Values estimated by a neural network for known or invented materials:

| compound | space group | system | functional | remark | result |
|---|---|---|---|---|---|
| rhombohedral AcLiTe2 | R-3m, #166 | - | ML-HSE06 | - | predicted band gap E_g 1.96 eV |
| monoclinic Y17Si18 | C2/m, #12 | (100)-oriented surface | an ML model of the study of adsorption in HSE06+D4 (starting from r²SCAN's structures) | - | HSE06-D4 adsorption energy of CO -1.77 eV |
| hexagonal Cr2GeC | P6_3/mmc, #194 | (0001)-oriented surface | ML-GGA-PBEsol | - | WF 5.06 eV |
| Ta(111)/1L-BiOI junction | - | - | ML-r²SCAN+rVV10 | - | unrelaxed separation energy per unit area 0.97 J m⁻² |
| CN | R3m | at 300 K | ML-r²SCAN+rVV10 | - | lattice thermal conductivity without isotope scattering 241 W m-1 K-1 |
| rhombohedral Ag10Sc9Y6Cs5Se30 | R3m, #160 | - | ML-r²SCAN+rVV10 | without LO-TO splitting | highest Γ-point phonon frequency 283 cm^-1 |
| cubic Na3Cs2F5 | Fm-3m, #225 | - | ML-r²SCAN | - | conduction-band effective mass 0.48 m_0 |
| P63/m Sr3GaN3(0001) on P4/nmm SnO(001) | - | - | ML-r²SCAN+rVV10 | this method failed a lab check | interfacial work of separation 0.40 J m⁻² |
| BaSr6Mg2 | C2/m | - | ML-r²SCAN | - | shear modulus μ 7.2 GPa |
| orthorhombic Dy3AsO7 | C222_1, #20 | - | ML-r²SCAN | - | ion-clamped dielectric constant 4.05 |
| LiCd2InS4 | I-42m | In vacancy, in the growth that favours it most | ML-r²SCAN+rVV10 with HSE06 band edges | further charges may be stable | formation energy with the Fermi level at midgap 2.99 eV |
| trigonal ReLi2F6 | P-31m, #162 | - | ML-HSE06 | - | predicted band gap E_g 3.98 eV |